Machine-learning estimates

Within ML-r2SCAN meta-GGA, Ni2OCl2 (space group #70) is found to have a me* of 5.4 m_e.
Li3Mn2NpTe6 (space group #99) was studied in ML-HSE06 hybrid DFT, where its estimated band gap equals 0.00 eV.
ZnO-B2O3-TeO2-Ga2O3 glass (14.4 mol% TeO2, 13.2 mol% B2O3 and 6.6 mol% Ga2O3, balance ZnO) was studied in ML-r2SCAN+rVV10 (remark: a learned potential made the glass), where its formation energy per atom (E_form) equals -1.85 eV/atom.
a TiAl(110) [P4/mmm]/Mg2PN3(100) [Cmc21] stack was studied in ML-r2SCAN+rVV10 with HSE06 band edges (remark: this method failed a lab check), where its Schottky barrier to the conduction band equals 2.59 eV.
AgAlTeSe (space group I212121) was studied in ML-r2SCAN and r2SCAN+rVV10, where its optical permittivity ε_opt equals 6.85.
Within ML-r2SCAN meta-GGA, a (201)-oriented surface of SnAs (space group #12) is found to have an E_vac − E_VBM of 5.08 eV.
Zr8Ti3As2Zn3 (space group #164) was studied in ML-r2SCAN meta-GGA, where its bare plasma frequency ωpl equals 1.84 eV.
Ti3Ho3O (space group #227) was studied in ML-r2SCAN+rVV10, where its heat of formation equals -0.85 eV/atom.
Within an ML model of a dielectric-dependent hybrid + spin-orbit coupling, the junction between K0.5Na0.5Nb0.5Sb0.5O3 and KNbO3 (substrate: NdScO3(001)) (remark: this method failed a lab check) is found to have a band offset CBM(KNbO3) − CBM(K0.5Na0.5Nb0.5Sb0.5O3) of -1.10 eV.
Within ML-r2SCAN+rVV10, the (111) surface of BaY2Si2S8 (space group Cc) (from the bulk band edges) is found to have an E_vac − E_VBM of 6.30 eV.
Within ML-r2SCAN+rVV10 with HSE06 band edges, monolayer BiOBr on a Re(0001) electrode (remark: this method failed a lab check) is found to have a Schottky barrier to the conduction band of -0.53 eV.
Cs3Cd7Bi7S15I8 (space group P42) (at 300 K) was studied in ML-r2SCAN meta-GGA, where its κ_lat without phonon-isotope scattering equals 0.40 W/mK.
amorphous Sn50As19In18Si13 oxide was studied in ML-r2SCAN+rVV10 (remark: a learned potential made the glass), where its Young modulus equals 98 GPa.
an YSi(010) [Cmcm]/As2Te3(201) [C2/m] stack was studied in ML-r2SCAN+rVV10 with HSE06 band edges (remark: this method failed a lab check), where its Schottky barrier to the conduction band equals 0.19 eV.
monolayer WSSe (S side down) on a TiTe2 electrode was studied in ML-r2SCAN+rVV10 with HSE06 band edges (remark: this method failed a lab check), where its Schottky barrier to the conduction band equals 0.96 eV.
Within ML-RPBE, a (001)-oriented surface of V3AlC (space group #62) is found to have an Ead of C using RPBE of 0.59 eV.
Within an ML model of a learned potential, S86Si14 glass is found to have a mass density of 1.84 g cm⁻³.
A (10-11)-oriented surface of LaRbO3 (space group #167) was studied in ML-r2SCAN meta-GGA, where its E_surf equals 0.46 J/m2.
Within ML-r2SCAN with HSE06 band edges, Cr3Si on AlGaN2(000-1) (remark: this method failed a lab check) is found to have a Schottky barrier to the conduction band of 1.57 eV.
V2GeS4 (space group Pnma) was studied in ML-HSE06 hybrid DFT, where its estimated band gap equals 1.70 eV.
La2O3(110) [Ia-3] covered by TiN(100) [Fm-3m] was studied in ML-r2SCAN+rVV10 (remark: this method failed a lab check), where its work of separation equals 0.98 J/m2.
the interface between Ru3Ir and amorphous ZrO2 was studied in ML-r2SCAN meta-GGA (remark: a learned potential made the glass), where its unrelaxed work of adhesion equals 2.13 J/m2.
A (010)-oriented surface of LaPdAl2 (space group #63) was studied in ML-RPBE, where its Ead of H using RPBE equals -0.44 eV.
A (001)-oriented surface of Al2Zn5Te4Se4 (space group #64) was studied in ML-r2SCAN meta-GGA, where its E_vac − E_VBM equals 5.77 eV.
glassy Al69B23Ni8 was studied in ML-r2SCAN meta-GGA (remark: a learned potential made the glass), where its mass density equals 3.56 g cm⁻³.
amorphous B62Al27Hf11 oxide was studied in ML-r2SCAN with HSE06's shift (remark: a learned potential made the glass; this method failed a lab check), where its estimated Tauc optical gap equals 6.55 eV.
Fe3Si/diamond(111) was studied in ML-r2SCAN meta-GGA, where its interfacial energy equals 4.09 J/m2.
Within ML-HSE06 + spin-orbit coupling, the junction between InxGa1−xSb (x = 0.3125) and Hg0.3125Zn0.6875S0.0625Te0.9375 (substrate: GaSb(001)) (remark: this method failed a lab check) is found to have a band offset VBM(In0.3125Ga0.6875Sb) − VBM(Hg0.3125Zn0.6875S0.0625Te0.9375) of 0.57 eV.
amorphous Sb31As30S39 was studied in an ML model of a learned potential, where its mass density equals 4.29 g cm⁻³.
Within ML-r2SCAN+rVV10, KSbTe2 (space group R-3m) is found to have an ε(0) of 56.4.
Within ML-r2SCAN meta-GGA, Sc3In4Ge6W3Cl3O16 (space group #31) is found to have a direction-averaged phonon thermal conductivity of the isotopically pure crystal at 300 K from the Boltzmann transport equation with r2SCAN of 2.53 W/mK.
Within ML-HSE06 hybrid DFT, the (201) surface of Na2LiZn2F7 (space group P-421m) (from the bulk band edges) is found to have an E_vac − E_VBM of 8.82 eV.